Neural-network predictions for materials that may not exist:

We ran ML-r²SCAN+rVV10 on non-crystalline Al2O3-P2O5-CaO (molar ratio 38.4:21.6:40) (remark: a learned potential made the glass) and found that its Young's modulus is 81 GPa.

We ran ML-r2SCAN on Bi9As3Pd20 (R3m) and found that its estimated band gap is 0.00 eV.

We ran ML-r²SCAN+rVV10 on LaZn5(11-21) [P6/mmm]/InAs(110) [F-43m] (remark: this method failed a lab check) and found that its work of separation is 1.42 J/m².

When SrCaFeAlO5 (#19) is calculated with ML-HSE06, the static dielectric constant is 15.5.

We ran ML-r2SCAN on YIr on Ga2AsSb(110) and found that its interface energy is -0.23 J/m².

When the interchange of one Fe atom and one Cs atom in ABW-type CsFeSiO4 (charge: 0) is calculated with ML-r²SCAN+U, the energy to exchange two nearby atoms is 4.27 eV.

We ran ML-PBEsol on Tm4SiGe7Ru8 (Fmm2) and found that its shear modulus is 81 GPa.

We ran ML-r²SCAN+rVV10 on non-crystalline SnO2-In2O3-ZnO (18.8 mol% ZnO and 10.5 mol% In2O3, balance SnO2) (remark: a learned potential made the glass) and found that its formation energy is -1.73 eV/atom.

We ran ML-r2SCAN on Rh7Pd9 (I4/mmm) and found that its mean linear thermal expansion at 300 K is 10.7 ppm/K.

We ran ML-HSE06 with spin-orbit coupling where it matters, over all directions on BeBAsSe (#160) and found that its mean electron effective mass is 0.32 m_e.

When amorphous Hf83Mg17 oxynitride with 7% N is calculated with ML-r²SCAN with HSE06's shift (remark: a learned potential made the glass; this method failed a lab check), the estimated Tauc gap is 4.60 eV.

When Pd3Te2 (#230) is calculated with ML-r2SCAN, the formation energy is -0.30 eV/atom.